Approximate values: calculated results with some random noise added.

Property: segregation energy (from the interior of Si0.5Ge0.5); system: Si0.5Ge0.5 on (001) Si with As substitution for either Ge or Si at the interface (areal density 0.84 × 10¹⁴ cm⁻²) (remark: the alloy is an ordered stand-in); approximate r2SCAN value: about 0.0 eV.
Checked the approximate r2SCAN segregation energy (from the interior of InP) for O in place of As or P at the interface of In0.5Ga0.5As on InP(001) (1.43×10¹⁴ per cm²) and got about -0.02 eV.
Going by approximate r2SCAN, the segregation energy (from the interior of Si) for Si0.75Ge0.25 on (001) Si with As substitution for either Ge or Si at the interface (areal density 1.69 × 10¹⁴ cm⁻²) (remark: the alloy is an ordered stand-in) should be about -0.01 eV.
Going by approximate HSE06, the segregation energy (from the interior of In0.5Ga0.5As) for Si_Al, Si_Ga or Si_In at the In0.5Al0.5As/In0.5Ga0.5As(001) interface (areal density 1.44 × 10¹⁴ cm⁻²) should be 0.08 eV.
The approximate r2SCAN prediction for the segregation energy (from the interior of GaAs) of interstitial Na at the GaAs/Ge(001) interface (areal density 1.55 × 10¹⁴ cm⁻²) is -0.12 eV.
The segregation energy (from the interior of GaN) for Be substituting for Ga or In at the In0.25Ga0.75N/GaN(0001) interface (areal density 0.95 × 10¹⁴ cm⁻²), according to approximate r2SCAN, is about -0.11 eV.
Within approximate r2SCAN, the segregation energy (from the interior of In0.5Ga0.5P) for Be_Al, Be_Ga or Be_In at the In0.5Al0.5P/In0.5Ga0.5P(001) interface (areal density 1.55 × 10¹⁴ cm⁻²) comes to about 0.00 eV.
The value we adopt for the approximate r2SCAN segregation energy (from the interior of Ge) of interstitial Br at the Si0.5Ge0.5/Ge(001) interface (areal density 0.78 × 10¹⁴ cm⁻²) (remark: the alloy is an ordered stand-in) is -0.1 eV.
For the segregation energy (from the interior of GaN) for substitutional As on the N site at the Al0.25Ga0.75N/GaN(0001) interface (areal density 0.71 × 10¹⁴ cm⁻²), the approximate r2SCAN value is 0.0 eV.
The predicted segregation energy (from the interior of Si0.5Ge0.5) for interstitial Cl at the Si0.5Ge0.5/Si(110) interface (areal density 0.6 × 10¹⁴ cm⁻²) (remark: the alloy is an ordered stand-in), using approximate r2SCAN, is 0.07 eV.
Approximate HSE06 predicts the segregation energy (from the interior of Ge) for Bi in place of Ge or Si at the interface of Ge on Si(111) (1.95×10¹⁴ per cm²) to be -0.20 eV.
The approximate r2SCAN prediction for the segregation energy (from the interior of Si) of Li in an interfacial interstitial site of the Si-on-Si0.75Ge0.25(001) heterostructure (areal density 1.66 × 10¹⁴ cm⁻²) (remark: the alloy is an ordered stand-in) is about -0.03 eV.
